Neural-network predictions for real and hypothetical materials (not calculations)

Calculations on amorphous S9As6Sb13Te72 with ML-r²SCAN+D3 (remark: a learned potential made the glass) yield a predicted gap without tail states of 0.90 eV. With ML-DFT-HSE06, we obtain for amorphous SiMgTaOx (Si:Mg:Ta = 84:12:4) (remark: a learned potential made the glass) a predicted gap with tail states of 5.48 eV. With ML-DFT-HSE06, we obtain for amorphous LaScSiTiOx (La:Sc:Si:Ti = 57:20:18:5) (remark: a learned potential made the glass) a predicted gap with tail states of 5.10 eV. With ML-DFT-r2SCAN, we obtain for amorphous Si74La19Ti7 oxynitride with 12% N (remark: a learned potential made the glass) a predicted gap with tail states of 2.86 eV.